ML-r²SCAN+rVV10 with HSE06 band edges gives the HfSiS/ML InSe contact (remark: this method failed a lab check) an Ec − EF at the interface of 0.63 eV.
ML-r²SCAN+rVV10 with HSE06 band edges gives the Cu(111)/ML ZrSe3 contact (remark: this method failed a lab check) an Ec − EF at the interface of 0.25 eV.
ML-r²SCAN+rVV10 with HSE06 band edges predicts that the TiN(100)/ML WSe2 contact (remark: this method failed a lab check) has an Ec − EF at the interface of 0.20 eV.
ML-r²SCAN+rVV10 with HSE06 band edges gives the W(110)/ML GeSe contact (remark: this method failed a lab check) an Ec − EF at the interface of 0.96 eV.
ML-r²SCAN+rVV10 with HSE06 band edges gives the TaSe2/ML Bi2Te3 contact (remark: this method failed a lab check) an Ec − EF at the interface of 0.32 eV.
ML-r²SCAN+rVV10 with HSE06 band edges gives the Ti2CCl2/ML ZrNCl contact (remark: this method failed a lab check) an Ec − EF at the interface of 0.27 eV.
ML-r²SCAN+rVV10 with HSE06 band edges gives the HfTe2/ML SnSe contact (remark: this method failed a lab check) an Ec − EF at the interface of 1.44 eV.
ML-r²SCAN+rVV10 with HSE06 band edges gives the HfSiS/ML WSSe (S side down) contact (remark: this method failed a lab check) an Ec − EF at the interface of 0.79 eV.
ML-r²SCAN+rVV10 with HSE06 band edges predicts that monolayer WS2 on Ag(100) (remark: this method failed a lab check) has an Ec − EF at the interface of 0.49 eV.
ML-r²SCAN+rVV10 with HSE06 band edges predicts that monolayer ZrNCl on Sn(100) (remark: this method failed a lab check) has an Ec − EF at the interface of 0.19 eV.
ML-r²SCAN+rVV10 with HSE06 band edges gives the Pd(100)/ML GaTe contact (remark: this method failed a lab check) an Ec − EF at the interface of 0.98 eV.
ML-r²SCAN+rVV10 with HSE06 band edges predicts that the Nb(110)/ML PdSe2 contact (remark: this method failed a lab check) has an Ec − EF at the interface of 1.10 eV.